A fitted model's guesses (not calculations):

1. a-As<sub>42</sub>Te<sub>45</sub>Se<sub>13</sub>: ML-r2SCAN+rVV10 (remark: a learned potential made the glass) elastic modulus (E) 18.6 GPa
2. SrHfO3/PbHf0.5Ge0.5O3 on SrZrO3(001): an ML model of a dielectric-dependent hybrid+SOC (remark: this method failed a lab check) valence band lineup (first layer measured from the second layer) -1.19 eV